- orthorhombic K2CdAu4S4 in Ibam, No. 72, potassium vacancy defect: ML-HSE06 (remark: further charges may be stable) trap level E_t − E_v (0/1−) 0.1 eV
- monoclinic NaZnAlS3 in Cc, No. 9: ML-r2SCAN static ε_r 7